compound, theory, remark, work of separation [J m-2]
Cu (111) covered by Sr (10-10), ML-r²SCAN+rVV10, this method failed a lab check, 1.88
SnO (001) covered by WC (10-10), ML-r²SCAN+rVV10, this method failed a lab check, 1.16
MgAu (110) covered by Li (100), ML-r²SCAN+rVV10, this method failed a lab check, 1.55
Cmcm NaAlF4(010) on P63mc ZnO(10-10), ML-r²SCAN+rVV10, this method failed a lab check, 0.59
Pm-3m CsPbCl3(100) on P4/nmm WO3(001), ML-r²SCAN+rVV10, this method failed a lab check, 0.36
Co2FeAl (100) covered by Co2Si (101), ML-r²SCAN+rVV10, this method failed a lab check, 5.54
"ScAl3N4 (010) [wurtzite (11-20)] covered by K3As (0001), fit 2", ML-r²SCAN+rVV10, this method failed a lab check, 0.54
SrCN2 (01-12) covered by RbAu (100), ML-r²SCAN+rVV10, this method failed a lab check, 0.43